Surrogate-model predictions

ThSe (100)/InP (100) interface; ML-predicted r²SCAN+rVV10 (remark: this method failed a lab check: work of separation); interfacial work of separation: 1.36 J m⁻²
LiBr (110)/CuCl (110) interface; ML-predicted r²SCAN+rVV10; interfacial work of separation: 0.46 J m⁻²
MnPt (001)/CuInO2 (01-12) interface; ML-predicted r²SCAN+rVV10 (remark: this method failed a lab check: work of separation); interfacial work of separation: 2.08 J m⁻²
KErS2 (10-14)/orthorhombic CsPbBr3 (010) interface; ML-predicted r²SCAN+rVV10; interfacial work of separation: 0.63 J m⁻²
LaTe (100)/Po (100) interface; ML-predicted r²SCAN+rVV10; interfacial work of separation: 1.51 J m⁻²
Pm-3n Mo3Ga(110) on Fm-3m Al(111); ML-predicted r²SCAN+rVV10; interfacial work of separation: 4.53 J m⁻²
Cs2PtCl6 (110)/BaSnO3 (110) interface; ML-predicted r²SCAN+rVV10; interfacial work of separation: 0.32 J m⁻²
P6/mmm YGa2(11-20) on Fddd RuAl2(001); ML-predicted r²SCAN+rVV10 (remark: this method failed a lab check: work of separation); interfacial work of separation: 2.67 J m⁻²
Pm-3m ZrRu(100) on P4/nmm BaHCl(001); ML-predicted r²SCAN+rVV10 (remark: this method failed a lab check: work of separation); interfacial work of separation: 0.95 J m⁻²
Bi2Sn2O7 (110)/CuAlS2 (110) interface; ML-predicted r²SCAN+rVV10; interfacial work of separation: 0.95 J m⁻²
Ni (111)/CaWO4 (112) interface; ML-predicted r²SCAN+rVV10 (remark: this method failed a lab check: a work of adhesion's change between two substrates); interfacial work of separation: 0.92 J m⁻²
HfTe3 (001)/Ca3Ti2O7 (100) interface; ML-predicted r²SCAN+rVV10 (remark: this method failed a lab check: work of separation); interfacial work of separation: 0.47 J m⁻²